Estimated by a model fitted to DFT

- Pd20Te7(11-20)/TiSi2(021) (Cmcm) stack: estimated r²SCAN+rVV10 work of interfacial separation 2.9 J/m2
- ZrTe3(10-1)/Ru5Si3(110) stack: estimated r²SCAN+rVV10 work of interfacial separation 2.6 J/m2
- Ru(0001)/Y3GaO6(110) stack: estimated r²SCAN+rVV10 (remark: this method failed a lab check: work of separation) work of interfacial separation 1.2 J/m2
- Fm-3m TiN(100) on Fd-3m LiZn(100): estimated r²SCAN+rVV10 work of interfacial separation 2 J/m2
- LaPd3(100)/Nb5Te4(110) stack: estimated r²SCAN+rVV10 work of interfacial separation 1.8 J/m2
- MgPd(110)/La3TaO7(001) stack: estimated r²SCAN+rVV10 (remark: this method failed a lab check: work of separation) work of interfacial separation 1 J/m2
- Bi2Te3(0001)/NiPS3(001) stack: estimated r²SCAN+rVV10 work of interfacial separation 0.3 J/m2
- TaRu(101)/W2C(111) stack: estimated r²SCAN+rVV10 work of interfacial separation 4.5 J/m2
- Al3Sc(111)/β-YF3-structured YF3(001) interface: estimated r²SCAN+rVV10 (remark: this method failed a lab check: a work of adhesion's change between two substrates) work of separation (WoS) 0.8 J/m2
- TbTe(100)/Ge(100) stack: estimated r²SCAN+rVV10 (remark: this method failed a lab check: work of separation) work of interfacial separation 1.1 J/m2
- Ti8C5(01-12)/WB(001) stack: estimated r²SCAN+rVV10 work of interfacial separation 4.6 J/m2
- P63mc CdSe(0001)A on P63/mmc BN(0001): estimated r²SCAN+rVV10 work of interfacial separation 0.2 J/m2
- V2GaC(10-10)/Sb(0001) stack: estimated r²SCAN+rVV10 work of interfacial separation 0.7 J/m2
- TiRe(100)/cubic ZrO2(111) stack: estimated r²SCAN+rVV10 (remark: this method failed a lab check: work of separation) work of interfacial separation 2.2 J/m2
- HoMg(110)/Gd2BiO2(001) stack: estimated r²SCAN+rVV10 work of interfacial separation 2.3 J/m2
- bcc W(100)/Ir2P(100) stack: estimated r²SCAN+rVV10 work of interfacial separation 6.4 J/m2
- Ti4O5(001)/SiC2N4(100) stack: estimated r²SCAN+rVV10 (remark: this method failed a lab check: work of separation) work of interfacial separation 1.7 J/m2
- Fe(100)/SnO2(101) stack: estimated r²SCAN+rVV10 (remark: this method failed a lab check: work of separation) work of interfacial separation 2.6 J/m2
- MoSi2(001)/HgPo(110) stack: estimated r²SCAN+rVV10 work of interfacial separation 1.5 J/m2
- InGaO3(10-10)/ZnSe(110) stack: estimated r²SCAN+rVV10 work of interfacial separation 0.6 J/m2
- CaO(100)/AgSbF6(100) stack: estimated r²SCAN+rVV10 work of interfacial separation 1 J/m2
- Co2FeSi(110)/rhombohedral MoS2(0001) stack: estimated r²SCAN+rVV10 (remark: this method failed a lab check: work of separation) work of interfacial separation 1 J/m2
- NaCl(100)/Bi2S3(100) stack: estimated r²SCAN+rVV10 work of interfacial separation 0.2 J/m2
- Pd7Se2(10-1)/LaNi2(110) stack: estimated r²SCAN+rVV10 work of interfacial separation 3.3 J/m2